# Machine-learning estimates for materials that may not exist (not calculations)

We ran ML-r2SCAN+rVV10 on melt-quenched amorphous silicon lanthanum oxide (Si0.59La0.41O1.795) (remark: a learned potential made the glass) and found that its tensile modulus is 74 GPa.
We ran ML-r2SCAN+rVV10 on melt-quenched amorphous C-B-N (29 at.% B and 7 at.% N, balance C, 2.802 g/cm3) (remark: a learned potential made the glass) and found that its tensile modulus is 458 GPa.
We ran ML-r2SCAN+rVV10 on Y-Hf-Zr-O glass (cation ratio Y:Hf:Zr = 53:40:7) (remark: a learned potential made the glass) and found that its tensile modulus is 128 GPa.
We ran ML-r2SCAN+rVV10 on amorphous Nb90Al10 oxide (remark: a learned potential made the glass) and found that its tensile modulus is 66 GPa.
When melt-quenched amorphous TiZrSiON (25.7 at.% Ti, 7.6 at.% Zr, 1 at.% Si, 59.8 at.% O and 5.9 at.% N) is calculated with ML-r2SCAN+rVV10 (remark: a learned potential made the glass), the tensile modulus is 135 GPa.
When melt-quenched amorphous C-Nb-N (29 at.% Nb and 12 at.% N, balance C, 2.122 g/cm3) is calculated with ML-r2SCAN+rVV10 (remark: a learned potential made the glass), the tensile modulus is 185 GPa.
We ran ML-r2SCAN+rVV10 on melt-quenched amorphous Te-Se-As-In (21 at.% Se, 13 at.% As and 9 at.% In, balance Te) (remark: a learned potential made the glass) and found that its tensile modulus is 20 GPa.
When amorphous Hf54Ca19Ti17Al10 oxide is calculated with ML-r2SCAN+rVV10 (remark: a learned potential made the glass), the tensile modulus is 125 GPa.
We ran ML-r2SCAN+rVV10 on amorphous Si62Mg38 oxynitride with 30% N (remark: a learned potential made the glass) and found that its tensile modulus is 129 GPa.
When melt-quenched amorphous silicon scandium zirconium lanthanum oxide (Si0.52Sc0.3Zr0.1La0.08O1.81) is calculated with ML-r2SCAN+rVV10 (remark: a learned potential made the glass), the tensile modulus is 87 GPa.
When melt-quenched amorphous zinc silicon phosphorus oxide (Zn0.59Si0.27P0.14O1.48) is calculated with ML-r2SCAN+rVV10 (remark: a learned potential made the glass), the tensile modulus is 74 GPa.
We ran ML-r2SCAN+rVV10 on melt-quenched amorphous tantalum aluminum germanium oxide (Ta0.56Al0.35Ge0.09O2.105) (remark: a learned potential made the glass) and found that its tensile modulus is 98 GPa.
We ran ML-r2SCAN+rVV10 on melt-quenched amorphous gallium zinc oxide (Ga0.96Zn0.04O1.48) (remark: a learned potential made the glass) and found that its tensile modulus is 116 GPa.
When a-Co-P-Nb-C (10 at.% P, 4 at.% Nb and 3 at.% C, balance Co) is calculated with ML-DFT (r2SCAN) (remark: a learned potential made the glass; the modulus is about 15% above a fully relaxed glass's), the tensile modulus is 159 GPa.
When melt-quenched amorphous Ga-N-Si (27 at.% N and 4 at.% Si, balance Ga) is calculated with ML-DFT (r2SCAN) (remark: a learned potential made the glass; the modulus is about 15% above a fully relaxed glass's), the tensile modulus is 101 GPa.
We ran ML-r2SCAN+rVV10 on melt-quenched amorphous germanium gallium indium zinc oxide (Ge0.61Ga0.15In0.15Zn0.09O1.76) (remark: a learned potential made the glass) and found that its tensile modulus is 76 GPa.